Compound  Space group  Method  Absorption of a small sphere in water (400 to 700 nm) [μm²/μm³]
Be₆La₂C  Fm3̄m  ML-DFT (r2SCAN)  18.5
SnNb₂Fe₂Si  P3m1  ML-DFT (r2SCAN)  9.9
Au₄CaN₃  P4/mmm  ML-DFT (r2SCAN)  18.8
Sr2Hf2SnGe  P-62m  ML-DFT (r2SCAN)  16.6
IrFeGe₂  Cmcm  ML-DFT (r2SCAN)  12.3
CaAuGe2  Cmcm  ML-DFT (r2SCAN)  16.4
RhSr₃N₄  C2/m  ML-DFT (r2SCAN)  22.7
GaAl₂Y₅  I4/mcm  ML-DFT (r2SCAN)  24.7
GaRh₂Sc  P4/mmm  ML-DFT (r2SCAN)  13.1
In2CuRh  Fm-3m  ML-DFT (r2SCAN)  18.2
SnIrLa  Pmma  ML-DFT (r2SCAN)  13.7
Cr₅Si₃  Im3̄m  ML-DFT (r2SCAN)  9.9
Bi₃Pt₃Sr₂  Immm  ML-r2SCAN+rVV10  18.4
HfLu₃N₄  R3̄m  ML-DFT (r2SCAN)  7.43
Pd2ZrGa  P4/mmm  ML-DFT (r2SCAN)  19.0
La3HfTe3P3Pd2  R3  ML-DFT (r2SCAN)  9.8